Estimated by a model fitted to DFT

{"compound": "3C-SiC", "system": "S_Si-Mn_i complex", "method": "ML-HSE06", "binding energy at E_F = the valence band's top [eV]": -2.01}
{"compound": "germanium", "system": "N on Ge's site next to interstitial Cr", "method": "estimated HSE06", "pair binding energy at total charge +1 [eV]": 1.67}
{"compound": "o-HfO2", "space_group": "Pca21", "system": "C substituting for O next to interstitial Co", "method": "ML-HSE06", "binding energy (positive if they attract) (between neutral defects) [eV]": 3.04}
{"compound": "α-Al2O3", "system": "first-neighbour pair formed by the S_O substitutional defect and a single Mo atom replacing Al", "method": "ML-HSE06", "charge-conserving binding energy for Mo_Al(-2) + S_O(0) + e⁻ → Mo_Al–S_O(-3) [eV]": 1}